Rough figures, taken from calculations and perturbed at random

1. o-hafnium(IV) oxide (space group Pca21, #29), scandium incorporated on the hafnium sublattice: approximate HSE06 (remark: the host may rearrange around Sc_Hf(+1)) E(0/+1) - E_VBM 0.66 eV
2. 3C-carborundum, vacancy-nitrogen pair (V_C–N_C): approximate HSE06 pair binding energy (positive if bound) for neutral pair from neutral constituents 0.14 eV